Machine-learning estimates, not calculations

{"compound": "Hf0.5Zr0.5O2 in hafnia's polar orthorhombic form, with Hf and Zr in alternate (001) planes", "system": "nearest-neighbour configuration of Na at an interstitial site and a single Cu interstitial", "method": "ML-HSE06", "pair binding energy (Cu_i(-1) + Na_i(0) → Cu_i–Na_i(-1)) [eV]": 0.44}
{"compound": "HfO2", "space_group": "Pca21", "system": "Se occupying one O site with Ba on the Hf sublattice as its nearest neighbour", "method": "ML-estimated HSE06", "fixed-charge binding energy for Ba_Hf(0) + Se_O(+2) → Ba_Hf–Se_O(+2) [eV]": 2.46}
{"compound": "wurtzite AlN", "space_group": "P63mc", "system": "nearest-neighbour pair of As at a site normally held by Al and In at a site normally held by Al", "method": "ML-estimated HSE06", "remark": "shallow levels aren't counted", "transition level for 0/-2 relative to the VBM [eV]": 4.94}
{"compound": "B4 ZnO", "system": "C on O's site next to In on Zn's site", "method": "ML-predicted HSE06", "remark": "shallow levels aren't counted", "transition level above valence band (+5/+3) [eV]": 0.04}
{"compound": "monoclinic ZrO2", "system": "interstitial Cr beside Te on the O site", "method": "ML-estimated HSE06", "remark": "shallow levels aren't counted", "transition level for +2/+1 relative to the VBM [eV]": 2.82}
{"compound": "rhombohedral LaAlO3", "system": "first-neighbour pair formed by an interstitial Li atom and W on the La sublattice", "method": "ML-HSE06", "remark": "shallow levels aren't counted", "+4/+3 level relative to the VBM [eV]": 2.4}
{"compound": "h-BN", "system": "nearest-neighbor pair of Ni substituting for B and Ag replacing a B atom", "method": "ML-estimated HSE06", "binding energy with pair and constituents neutral [eV]": 1.58}
{"compound": "bixbyite In2O3", "space_group": "Ia-3", "system": "Hf_In substitution paired with substitutional strontium on the indium sublattice", "method": "ML-predicted HSE06", "binding energy (positive if they attract) (Fermi level at mid-gap) [eV]": 0.53}
{"compound": "bixbyite Y2O3", "system": "Ar in interstitial configuration, q = -2", "method": "estimated r2SCAN", "diffusion barrier [eV]": 1.68}
{"compound": "beta-Ga2O3", "space_group": "C2/m", "system": "Mo at a site normally held by Ga and the Li-on-Ga substitution side by side", "method": "ML-predicted HSE06", "remark": "shallow levels aren't counted", "position of the +2/+1 level above the VBM [eV]": 0.79}
{"compound": "α-Al2O3", "system": "Mg_Al substitution beside Fe at an Al site", "method": "estimated HSE06", "complex binding energy for total charge +2 [eV]": 0.43}
{"compound": "sinoite (Si2N2O)", "system": "V_N-H_i pair", "method": "ML-HSE06", "neutral complex dissociation energy [eV]": 4.28}